Pnma Nb₂C(201)/R-3m Bi₂Te₃(0001) stack by ML-r²SCAN+rVV10 (remark: this method failed a lab check) → W_sep 1.8 J m⁻²
Fm-3m Ar(100)/Fm-3m PbSe(100) stack by ML-r²SCAN+rVV10 (remark: this method failed a lab check) → W_sep 0.1 J m⁻²
I4₁/amd TaBO₄(110)/F-43m GaSb(100) stack by ML-r²SCAN+rVV10 (remark: this method failed a lab check) → W_sep 0.6 J m⁻²
R-3m KErS₂(10-14)/P4mm BaTiO₃(100) stack by ML-r²SCAN+rVV10 (remark: this method failed a lab check) → W_sep 1.5 J m⁻²
Fm-3m Pd(110) on Pnnm FeP2(101) by ML-r²SCAN+rVV10 (remark: this method failed a lab check) → W_sep 3.7 J m⁻²
Fm-3m Ag(111)/P2₁/c TaON(100) stack by ML-r²SCAN+rVV10 (remark: this method failed a lab check) → W_sep 0.9 J m⁻²
P2₁/m PbTi₃O₇(001)/Aem2 Bi₂TeO₅(100) stack by ML-r²SCAN+rVV10 (remark: this method failed a lab check) → W_sep 0.8 J m⁻²
C2/m Ta2Te3(20-1) on I4/mmm Ba2HfS4(001) by ML-r²SCAN+rVV10 (remark: this method failed a lab check) → W_sep 0.3 J m⁻²
Im-3m Li(100)/Pm-3m SrTiO₃(110) stack by ML-r²SCAN+rVV10 (remark: this method failed a lab check) → W_sep 1.6 J m⁻²
P4/mbm V₃B₂(100)/P-4m2 AlGaAs₂(112) [zincblende (110)] stack by ML-r²SCAN+rVV10 (remark: this method failed a lab check) → W_sep 3.0 J m⁻²
P4/nmm AgLaOS(001)/Pna2₁ BiInO₃(010) stack by ML-r²SCAN+rVV10 (remark: this method failed a lab check) → W_sep 1.0 J m⁻²
R-3m PdCoO2(0001) on P63/mmc Zr2InN(0001) by ML-r²SCAN+rVV10 (remark: this method failed a lab check) → W_sep 6.3 J m⁻²
P2₁/m TiS₃(10-1)/R-3m Ti₈C₅(01-12) stack by ML-r²SCAN+rVV10 (remark: this method failed a lab check) → W_sep 2.9 J m⁻²
P-62m CaAgP(10-10)/P4₂/nmc HfO₂(101) stack by ML-r²SCAN+rVV10 (remark: this method failed a lab check) → W_sep 1.3 J m⁻²
P6₃/mmc Pr(0001)/Pnma YScO₃(110) stack by ML-r²SCAN+rVV10 (remark: this method failed a lab check) → W_sep 1.7 J m⁻²
F-43m InAs(100)/P-3m1 SrMg₂As₂(10-11) stack, lattice match 2 by ML-r²SCAN+rVV10 (remark: this method failed a lab check) → W_sep 0.8 J m⁻²
Fm-3m Rh₂P(110)/P6₃/mmc BN(0001) stack by ML-r²SCAN+rVV10 (remark: this method failed a lab check) → W_sep 0.5 J m⁻²
Pnnm OsAs₂(010)/Fm-3m Cu(111) stack, lattice match 2 by ML-r²SCAN+rVV10 (remark: this method failed a lab check) → W_sep 2.3 J m⁻²
Pm-3n Nb₃Ge(111)/Pm-3n Mo₃Si(100) stack by ML-r²SCAN+rVV10 (remark: this method failed a lab check) → W_sep 4.9 J m⁻²
P2₁3 CoSi(100)/Pm-3m CsPbF₃(100) stack by ML-r²SCAN+rVV10 (remark: this method failed a lab check) → W_sep 0.8 J m⁻²
F-43m GaP(100)/Fm-3m Rh(111) stack, lattice match 4 by ML-r²SCAN+rVV10 (remark: this method failed a lab check) → W_sep 3.5 J m⁻²
Fd-3m ScNi₂(100)/P6₃/mmc Ru(10-11) stack by ML-r²SCAN+rVV10 (remark: this method failed a lab check) → W_sep 4.7 J m⁻²
Pmmn Ag₃Sn(100)/Fd-3m Si(111) stack by ML-r²SCAN+rVV10 (remark: this method failed a lab check) → W_sep 2.0 J m⁻²
P-3m1 PtS2(0001) on Fm-3m SrSe(100) by ML-r²SCAN+rVV10 (remark: this method failed a lab check) → W_sep 0.4 J m⁻²
Cmcm CaTi₂O₄(001)/P6₃/mmc Sn(10-11) stack by ML-r²SCAN+rVV10 (remark: this method failed a lab check) → W_sep 1.4 J m⁻²
P6₃/mmc Hf(0001)/Ima2 Ca₂Ga₂O₅(010) stack by ML-r²SCAN+rVV10 (remark: this method failed a lab check) → W_sep 3.2 J m⁻²
Fm-3m Au(111)/I4/mcm CuAl₂(110) stack, lattice match 2 by ML-r²SCAN+rVV10 (remark: this method failed a lab check) → W_sep 2.8 J m⁻²
P-3m1 Ti2O(10-10) on P6/mmm LaCu2(0001) by ML-r²SCAN+rVV10 (remark: this method failed a lab check) → W_sep 3.6 J m⁻²
Pm-3n W(100)/Ama2 Sr₂SnS₄(100) stack by ML-r²SCAN+rVV10 (remark: this method failed a lab check) → W_sep 2.4 J m⁻²
P-6m2 LiPd(10-10) on R-3 Y6WO12(01-12), fit 2 by ML-r²SCAN+rVV10 (remark: this method failed a lab check) → W_sep 1.4 J m⁻²
P6₃/mmc AgAlO₂(10-10)/P4₂/nmc Zn₃P₂(001) stack by ML-r²SCAN+rVV10 (remark: this method failed a lab check) → W_sep 0.8 J m⁻²
Fd-3m LuRh₂(100)/Fm-3m K₂O(111) stack by ML-r²SCAN+rVV10 (remark: this method failed a lab check) → W_sep 1.3 J m⁻²